Values estimated by a neural network for real and hypothetical materials (not first-principles results).

Calculations on LiFe6Co15CuPd6 in P-3m1 with ML-r2SCAN meta-GGA yield an estimated electronic band gap of 0.0 eV.

With ML-r2SCAN meta-GGA, we obtain for RaTiO3 in P6_3/mmc an estimated electronic band gap of 2.2 eV.

With ML-r2SCAN meta-GGA, we obtain for Au3Ir2Ga in P4/mmm an estimated electronic band gap of 0.0 eV.

Calculations on Y2Pt in Pnma with ML-r2SCAN+rVV10 yield an estimated electronic band gap of 0.0 eV.